{"formula": "C4 Cu4 S1", "sg": "P3m1", "xc": "ML-r²SCAN", "estimated band gap Eg [eV]": 0.00}
{"formula": "Cu3 Mo1 Os3", "sg": "P63/m", "xc": "ML-r²SCAN", "estimated band gap Eg [eV]": 0.00}
{"formula": "O5 Ti1 Zn3", "sg": "P1", "xc": "ML-r²SCAN", "estimated band gap Eg [eV]": 2.29}
{"formula": "Al1 La2 N5 W1", "sg": "P42/mbc", "xc": "ML-r²SCAN", "estimated band gap Eg [eV]": 0.93}
{"formula": "Ge1 Nb2 O1", "sg": "P4/mmm", "xc": "ML-r²SCAN", "estimated band gap Eg [eV]": 0.00}
{"formula": "CaLa(PO4)Br2", "sg": "Cc", "xc": "ML-r²SCAN", "estimated band gap Eg [eV]": 4.53}
{"formula": "Cd3 Li2 O14 Sb4", "sg": "P-1", "xc": "ML-r²SCAN", "estimated band gap Eg [eV]": 1.97}
{"formula": "Co1 Cr2 Cu1 Te6", "sg": "R3m", "xc": "ML-r2SCAN+rVV10", "estimated band gap Eg [eV]": 0.00}